Estimated by a model fitted to DFT

Within ML-predicted r2SCAN+rVV10, RbH(100) (Fm-3m) deposited on GeO2(110) (P4_2/mnm) is found to have a separation work of 0.63 J/m^2.
P6/mmm FeSn(10-10) on P42/mnm TaO2(110) was studied in ML-predicted r2SCAN+rVV10, where its separation work equals 1.21 J/m^2.
LaRh(111) (Cmcm) deposited on HfRu(110) (Pm-3m) was studied in ML-predicted r2SCAN+rVV10, where its separation work equals 3.32 J/m^2.
P-3m1 Ni2In3(01-11) on F-43m ScPtSb(110) was studied in ML-predicted r2SCAN+rVV10 (remark: this method failed a lab check: work of separation), where its separation work equals 1.78 J/m^2.
Within ML-predicted r2SCAN+rVV10, Cu3TaTe4(100) (P-43m) deposited on SrHCl(001) (P4/nmm) is found to have a separation work of 0.46 J/m^2.
Within ML-predicted r2SCAN+rVV10, Cu3NbS4(110) (P-43m) deposited on SiC(110) (F-43m) is found to have a separation work of 1.44 J/m^2.
ThRh3(100) (Pm-3m) deposited on YSi(111) (Cmcm) was studied in ML-predicted r2SCAN+rVV10, where its separation work equals 4.03 J/m^2.
Fm-3m Pd(100) on R-3 ZnSnF6(11-20) was studied in ML-predicted r2SCAN+rVV10 (remark: this method failed a lab check: work of separation), where its separation work equals 0.71 J/m^2.
Within ML-predicted r2SCAN+rVV10, Nb5Se4(100) (I4/m) deposited on HfC(100) (Fm-3m) is found to have a separation work of 0.82 J/m^2.
Within ML-predicted r2SCAN+rVV10, NbTe4(100) (P4/mcc) deposited on MgO(100) (Fm-3m) (remark: this method failed a lab check: work of separation) is found to have a separation work of 0.37 J/m^2.
Within ML-predicted r2SCAN+rVV10, Ta2B(001) (I4/mcm) deposited on ZrGe(110) (Pnma) is found to have a separation work of 3.22 J/m^2.
Within ML-predicted r2SCAN+rVV10, Ca2Sn(001) (Pnma) deposited on InTaO4(110) (P2/c) is found to have a separation work of 2.4 J/m^2.